formula & space group & functional & result \\
\hline
Sr$_{2}$Ag$_{2}$Sn$_{3}$ & Cmcm & ML-DFT-r2SCAN & interband ε2 (1.25 eV) 11 \\
Zr$_{3}$Ni$_{2}$Au$_{3}$ & P$\bar{6}$2m & ML-DFT-r2SCAN & interband ε2 (1 eV) 35 \\